| formula | space group | system | functional | remark | result |
|---|---|---|---|---|---|
| orthorhombic K<sub>2</sub>Mn<sub>3</sub>TlF<sub>9</sub> | No. 44 | - | ML-r2SCAN+U | - | shear modulus 24.3 GPa |
| orthorhombic Zr<sub>6</sub>NbIr<sub>5</sub> | No. 65 | - | ML-r²SCAN | - | mean linear thermal expansion at 300 K 7.5 ppm/K |
| rhombohedral Mg<sub>15</sub>CoO<sub>16</sub> | No. 166 | - | ML-r2SCAN+U | - | predicted band gap 3.48 eV |
| trigonal Na<sub>2</sub>BaMnV<sub>2</sub>O<sub>8</sub> | No. 164 | - | ML-r2SCAN+U | - | energy of formation -2.57 eV per atom |
| orthorhombic V<sub>12</sub>IrSn<sub>3</sub> | No. 47 | (1 1 4) face | an ML model of the study of adsorption in HSE06+D4 (starting from r2SCAN's structures) | - | adsorption energy of F by HSE06+D4 -2.44 eV |
| amorphous Si-Al-O-N (cation ratio Si:Al = 63:37, N/(N+O) = 0.24) | - | - | ML-HSE06 | a learned potential made the glass | predicted gap with tail states 4.74 eV |
| amorphous Si62Mg17B11Ti10 oxide | - | - | ML-r²SCAN | a learned potential made the glass | static dielectric constant 5.56 |
| monoclinic Rb<sub>2</sub>Ag<sub>2</sub>ZrS<sub>4</sub> | No. 12 | - | ML-r2SCAN+rVV10 | - | predicted band gap 0.66 eV |
| rhombohedral Sr<sub>6</sub>SbCCl<sub>6</sub> | No. 160 | - | ML-r2SCAN+rVV10 | - | energy of formation -2.11 eV per atom |
| trigonal KPu(PO<sub>4</sub>)<sub>2</sub> | No. 147 | - | ML-r²SCAN | - | hole mass 6.2 m_e |
| amorphous Ge–Sb–S (6 at.% Ge, 52 at.% Sb and 42 at.% S) | - | - | ML-r2SCAN+rVV10 | a learned potential made the glass | Young's modulus 24.2 GPa |
| monoclinic CsVF<sub>4</sub> | No. 13 | - | ML-r2SCAN+U and HSE06 | - | electronic permittivity 2.31 |
| rhombohedral GeSbSe<sub>3</sub> | No. 148 | (0001) face | ML-r2SCAN+rVV10 | - | ionization potential 5.36 eV |
| tetragonal ZrSiO | No. 129 | - | ML-PBEsol with spin–orbit coupling | - | resistivity at 300 K 22.4 μΩ cm |
| Li4Mg2CaGe2N6 | Cm | (131) surface | ML-r²SCAN | - | surface energy 1.22 J/m² |
| tetragonal La<sub>3</sub>CaAu<sub>4</sub> | No. 123 | - | ML-r²SCAN | - | bulk modulus 68 GPa |